ML estimates for possibly hypothetical materials (not simulated directly).

When non-crystalline Te₈₅Zn₁₅ is calculated with ML-r²SCAN with HSE06's shift (remark: a learned potential made the glass; this method failed a lab check), the estimated optical gap E_opt from Tauc extrapolation is 0.61 eV. We ran ML-r2SCAN on CdS₄Zn₃ (I4̄2m, No. 121) and found that its electron band mass is 0.192 m_0. When Au₂Ba₂Bi₄Ca (P6̄m2, No. 187) is calculated with ML-r²SCAN+rVV10, the modulus of rigidity is 17.3 GPa. We ran ML-r²SCAN+rVV10 with HSE06 band edges on CaMg₂As₂(0001) contacted by Re(101̄1) (remark: this method failed a lab check) and found that its n-type barrier height is 0.43 eV. When Ga₂Mg₃Se₆ (R32, No. 155) is calculated with ML-r²SCAN+rVV10, the isotope-pure κ_ph at T = 300 K, averaged over directions (BTE, r2SCAN) is 3.5 W m⁻¹ K⁻¹. When P-31m Ta2N(11-2-1) on Fm-3m TiC(100) is calculated with ML-r²SCAN+rVV10 (remark: this method failed a lab check), the interface separation energy is 3.98 J/m2. We ran ML-r²SCAN+rVV10 on BeSb₂Si (I4̄2d, No. 122) and found that its hole effective mass m_h* is 0.265 m_0. When a single hafnium impurity atom in Sb (C2/m, No. 12) is calculated with ML-r²SCAN+rVV10, the enthalpy of solution from the pure element is 0.34 eV. When the (115) Mn₄Ni₁₅Pd surface (P4/mmm, No. 123) is calculated with ML-r2SCAN, the ΔE_CH₃* (r2SCAN) is 0.36 eV. When the neutral point defect V_Bi in BiCs₄Dy₃S₈ (R3̄m, No. 166) (Bi-rich limit) is calculated with ML-r2SCAN, the defect formation enthalpy ΔH_f is 4.78 eV. When a single germanium impurity atom in Ga (P6/mmm, No. 191) is calculated with ML-r2SCAN, the enthalpy of solution from the pure element is 0.56 eV. When AlGe₃Ni₂ (P4̄m2, No. 115) is calculated with ML-r2SCAN, the direction-averaged coefficient of linear thermal expansion (CLTE) at 300 K is 12.0 10⁻⁶/K. We ran ML-r2SCAN on HfRh on amorphous ZrO2 (remark: a learned potential made the glass) and found that its work per unit area to separate the interface without relaxation is 3.61 J/m2. When the (101̄) Al₂Mo₅ surface (C2/c, No. 15) is calculated with ML-r²SCAN+rVV10, the work function Φ is 4.29 eV. When the point defect Pᵢ in Ba₂P₄SiTi (P4̄2₁m, No. 113) is calculated with ML-r²SCAN with HSE06 band edges (remark: further charges may be stable), the (1+/0) CTL above the VBM is 0.82 eV. We ran ML-r²SCAN+U on Ba₄Mn₂O₇ (Cmce, No. 64) and found that its electron band mass is 4.8 m_0. When MgZnS2 (P4/mmm) is calculated with ML-r²SCAN+rVV10, the bulk modulus B_0 is 92 GPa. When Cl₃LiMn (P3₂, No. 145) is calculated with ML-r²SCAN+rVV10, the hole effective mass m_h* is 10.5 m_0. We ran ML-r²SCAN+rVV10 on the (0001) AgAsO₃ surface (R3̄, No. 148) and found that its ionization potential (IP) is 5.23 eV. We ran ML-HSE06 on Mn₄Nb₂NiO₁₅V₂ (P2₁/c, No. 14) and found that its high-frequency dielectric constant is 5.25. We ran ML-r²SCAN+rVV10 with HSE06 band edges on the In(101)/TiO2-terminated cubic perovskite-structured SrTiO₃(001) interface and found that its n-type barrier height is 0.10 eV. We ran ML-r²SCAN+rVV10 on Pd(001) on Ta2C(01−12) (anti-CdI2 structure) (remark: this method failed a lab check) and found that its work of interfacial separation per unit area is 4.65 J/m2. When the point defect Gaᵢ in GaS₄V (Cmcm, No. 63) is calculated with ML-HSE06 (remark: further charges may be stable), the (0/1-) CTL above the VBM is 1.58 eV. When the point defect F_Se in MoSSe (P6̄m2, No. 187) (at the defect's most favorable μ limit) is calculated with ML-r²SCAN+rVV10 with HSE06 band edges (remark: further charges may be stable), the defect formation energy with E_F halfway between the VBM and CBM is 0.91 eV.